Au1 Mg3 N16 Nb12 Ta4 [No. 164]
functional: ML-r2SCAN meta-GGA
bulk modulus K: 279 GPa